At the ML-r²SCAN+rVV10 level, NaPb₂SbF₈ (No. 2) shows an estimated minimum vertical band gap in the presence of SOC of 4.19 eV.
According to ML-DFT (r2SCAN), Ba2CaCrO6 (Fm-3m) has an estimated minimum vertical band gap in the presence of SOC of 0.68 eV.
According to ML-DFT (r2SCAN), BaPoO₃ (No. 11) has an estimated minimum vertical band gap in the presence of SOC of 1.75 eV.
At the ML-hybrid DFT (HSE06) level, FrSrMgGeP₃ (No. 2) shows an estimated minimum vertical band gap in the presence of SOC of 1.67 eV.
At the ML-hybrid DFT (HSE06) level, ordered In₀.₈Al₀.₂N (No. 20) shows an estimated minimum vertical band gap in the presence of SOC of 1.28 eV.
According to ML-hybrid DFT (HSE06), Tl₂Ag₂SnTe₄ (No. 42) has an estimated minimum vertical band gap in the presence of SOC of 0.75 eV.
At the ML-hybrid DFT (HSE06) level, SnBi₇Sb₂Cl₉O₁₀ (No. 43) shows an estimated minimum vertical band gap in the presence of SOC of 1.99 eV.
At the ML-hybrid DFT (HSE06) level, HfP₂O₇ (No. 4) shows an estimated minimum vertical band gap in the presence of SOC of 7.29 eV.
At the ML-hybrid DFT (HSE06) level, Rb3CeF7 (R3) shows an estimated minimum vertical band gap in the presence of SOC of 5.11 eV.
According to ML-hybrid DFT (HSE06), Ti₂PdPtSn₂ (No. 6) has an estimated minimum vertical band gap in the presence of SOC of 1.14 eV.
According to ML-r²SCAN+rVV10, B₂₈H₄₆Pb (No. 2) has an estimated minimum vertical band gap in the presence of SOC of 4.14 eV.
According to ML-GW (G₀W₀@r²SCAN), CsCuAsClF₁₀ (No. 2) has an estimated minimum vertical band gap in the presence of SOC of 4.70 eV.
According to ML-hybrid DFT (HSE06), MgSiGe₂HN₅ (No. 2) has an estimated minimum vertical band gap in the presence of SOC of 4.23 eV.
According to ML-r²SCAN+rVV10, Rb₂LiAgCl₄ (No. 10) has an estimated minimum vertical band gap in the presence of SOC of 3.60 eV.
At the ML-DFT (r2SCAN) level, Ca₂Bi₂O₅ (No. 14) shows an estimated minimum vertical band gap in the presence of SOC of 2.32 eV.
According to ML-hybrid DFT (HSE06), ScIrF7 (P21/c) has an estimated minimum vertical band gap in the presence of SOC of 2.13 eV.
At the ML-r²SCAN+rVV10 level, ordered Ca₀.₂₅Sr₀.₇₅Se (No. 6) shows an estimated minimum vertical band gap in the presence of SOC of 2.56 eV.
At the ML-DFT (r2SCAN) level, Cs3AuSi4 (R-3) shows an estimated minimum vertical band gap in the presence of SOC of 1.35 eV.
At the ML-DFT (r2SCAN) level, ordered K₁.₅Li₀.₅CaO₃ (No. 12) shows an estimated minimum vertical band gap in the presence of SOC of 2.48 eV.
According to ML-r²SCAN+rVV10, TlBiP₂S₆ (No. 14) has an estimated minimum vertical band gap in the presence of SOC of 1.60 eV.
According to ML-hybrid DFT (HSE06), SrCoIO6 (P312) has an estimated minimum vertical band gap in the presence of SOC of 4.19 eV.
According to ML-r²SCAN+rVV10, CuBiTeS (No. 160) has an estimated minimum vertical band gap in the presence of SOC of 0.41 eV.
According to ML-hybrid DFT (HSE06), KY₂AtO₆ (No. 146) has an estimated minimum vertical band gap in the presence of SOC of 3.10 eV.
At the ML-r²SCAN+rVV10 level, Li₂Cd₃Cl₈ (No. 12) shows an estimated minimum vertical band gap in the presence of SOC of 4.35 eV.
According to ML-DFT (r2SCAN), BeSi₇N₁₀ (No. 7) has an estimated minimum vertical band gap in the presence of SOC of 5.25 eV.
At the ML-r²SCAN+rVV10 level, PtC₁₀N₂F₁₀Br₄ (No. 12) shows an estimated minimum vertical band gap in the presence of SOC of 1.88 eV.
According to ML-hybrid DFT (HSE06), LiAlTeSe (No. 24) has an estimated minimum vertical band gap in the presence of SOC of 3.20 eV.
According to ML-DFT (r2SCAN), LiIn3F6 (Fm-3m) has an estimated minimum vertical band gap in the presence of SOC of 3.38 eV.
At the ML-hybrid DFT (HSE06) level, Ba₂AlSbTe₅ (No. 62) shows an estimated minimum vertical band gap in the presence of SOC of 1.86 eV.
According to ML-DFT (r2SCAN), Cs2RbLi2ReO6 (C2/m) has an estimated minimum vertical band gap in the presence of SOC of 2.76 eV.
At the ML-r²SCAN+rVV10 level, Rb₂Sr₃I₈ (No. 12) shows an estimated minimum vertical band gap in the presence of SOC of 4.34 eV.
At the ML-DFT (r2SCAN) level, Cs₅U₂O₄F₉ (No. 12) shows an estimated minimum vertical band gap in the presence of SOC of 2.49 eV.